# Learned estimates of DFT results for known or invented materials (not first-principles results)

We ran ML-hybrid DFT (HSE06) on rhombohedral Pb4Sb2Te2S5 (R-3m) and found that its estimated bandgap is 0.68 eV. When monoclinic TbSnO3Cl (C2/m) is calculated with ML-hybrid DFT (HSE06) (remark: 4f levels left out), the estimated bandgap is 4.86 eV. We ran ML-hybrid DFT (HSE06) on trigonal PdCr2S6 (P-31m) and found that its estimated bandgap is 0.00 eV. We ran ML-hybrid DFT (HSE06) on triclinic MgTa6O16 (P1) and found that its estimated bandgap is 4.43 eV. We ran ML-hybrid DFT (HSE06) on orthorhombic Cu2CdSrSe2S2 (Fmm2) and found that its estimated bandgap is 0.00 eV. When trigonal Ba3BiZr2O9 (P-3m1) is calculated with ML-hybrid DFT (HSE06), the estimated bandgap is 0.00 eV. When tetragonal MgHg2ZnS4 (I-42m) is calculated with ML-hybrid DFT (HSE06), the estimated bandgap is 1.92 eV. When rhombohedral Ga3AsO6 (R3m) is calculated with ML-hybrid DFT (HSE06), the estimated bandgap is 4.77 eV.